Output of a DFT surrogate for possibly hypothetical materials

MgFeVW3O14 [P21, No. 4] was studied in ML-r²SCAN+U, where its valence-band density-of-states effective mass equals 9.3 m_e. Within ML-r²SCAN+U, K8Li4Cr3GeO16 [I-4, No. 82] is found to have a valence-band density-of-states effective mass of 10.9 m_e. RaPbAl4O8 [Imm2, No. 44] was studied in ML-r²SCAN shifted to the HSE06 gap with spin–orbit coupling, where its 589 nm absorption coefficient due to k-conserving transitions equals 0.0 per μm. Al2Tl11V8Ru [P-6m2, No. 187] was studied in ML-r²SCAN, where its atomisation energy per atom including spin-orbit effects equals 3.03 eV atom⁻¹. Within ML-r²SCAN+rVV10, La4Ag2TeSe [P2/m, No. 10] is found to have an interband contribution to ε2 at 0.5 eV of 57. Ba3EuAl4Cu5Sn2 [Cmcm, No. 63] was studied in ML-r²SCAN, where its T_Debye equals 251 K. Within ML-r²SCAN, BaBiF7 [Pa-3, No. 205] is found to have a predicted change in the smallest direct energy gap per unit volumetric strain of -1.08 eV. FeGaS3 [P-31m, No. 162] was studied in ML-r²SCAN+rVV10 and r²SCAN, where its integrated intensity of the strongest infrared absorption band equals 770 km/mol. Sr2Ag2TeSF2 [P4mm, No. 99] was studied in ML-r²SCAN, where its highest electromechanical coupling constant K² (thickness mode) equals 0.10 %. Sr3La4 [I4/mmm, No. 139] was studied in ML-r²SCAN, where its single-crystal elastic constant C44 equals 14.7 GPa. NiMnV4O12 [P1, No. 1] was studied in ML-r²SCAN+U and HSE06, where its absolute value of the hydrostatic piezoelectric charge coefficient equals 1.32 pC/N. Dy7Tm7S18 [R-3] was studied in ML-r²SCAN, where its universal elastic anisotropy (AU) equals 0.36. Within ML-r²SCAN, Pd2Se [Pnma, No. 62] is found to have a cohesive energy Ec of 3.79 eV atom⁻¹. Cs2TlAlF6 [Fm-3m, No. 225] was studied in ML-r²SCAN, where its ΔEf with SOC equals -3.19 eV atom⁻¹. Within ML-r²SCAN, CsHf6Zr10O29C [P1, No. 1] is found to have a predicted Eg (direct) of 0.68 eV. Within ML-r²SCAN, YScNi2Pd2Pt2 [R-3m, No. 166] is found to have a largest sphere-integrated spin magnetic moment of 0.62 μ_B. Fr2RaSrZrTi [Pmc21, No. 26] was studied in ML-r²SCAN+rVV10, where its Young's modulus E equals 16.1 GPa. Within ML-r²SCAN, Ta7Nb7Co4Ag4 [Imm2, No. 44] is found to have a minimum plasma energy ħω_p of 1.60 eV. Within ML-r²SCAN, Sr3Ti3Mn2Ni13S11 [Cmm2, No. 35] is found to have a single-crystal elastic constant C12 of 58 GPa. Li2Tl2AgF12 [Pnma, No. 62] was studied in ML-r²SCAN, where its Frohlich constant for electrons equals 7.7. Y3Cr8Cd [R3m] was studied in ML-r²SCAN, where its interband contribution to ε2 at 0.5 eV equals 54. RbCaCrO4 [P21/m, No. 11] was studied in ML-r²SCAN+U, where its CB1–CB2 separation within the CBM spin channel equals 0.01 eV. Within ML-r²SCAN with HSE06 band edges, Si replacing P (SiP) in RuP3 [P-1, No. 2] (remark: further charges may be stable) is found to have a donor ionization energy (1+/0) of 1.56 eV. Within ML-r²SCAN+rVV10, CsAcSnS3 [P21/m, No. 11] is found to have a predicted Eg (direct) of 1.62 eV. The (100) surface of SrTeSe3 [Pnma] (from the bulk band edges) was studied in ML-r²SCAN+rVV10, where its EA equals 4.11 eV. Within ML-HSE, MnGe2O5 [Pnma, No. 62] is found to have a ferromagnetic stabilization energy relative to the lowest competing magnetic order of -11 meV per magnetic atom. SmCu2Si2 [Cm] was studied in ML-r²SCAN, where its ρ·λ equals 16.8 ×10⁻¹⁶ Ω m². Mg3Bi [Pm-3m, No. 221] was studied in ML-r²SCAN, where its Debye temperature ΘD based on the mean phonon frequency ⟨ω⟩ equals 260 K. Within ML-HSE, W3Ge2Se4 [P-6m2, No. 187] is found to have an αe of 34.5 Å³ per formula unit. Within ML-r²SCAN, Cr2CdSiTeS3 [Cm] is found to have a zone-center wavenumber νLO of the highest longitudinal mode of 494 1/cm. CuCo5O8 [P4mm] was studied in ML-r²SCAN, where its lowest bulk plasmon energy equals 8.6 eV. Within ML-r²SCAN, V16Pd4W6C5 [Imm2, No. 44] is found to have a spin polarisation P(EF) of 2 %.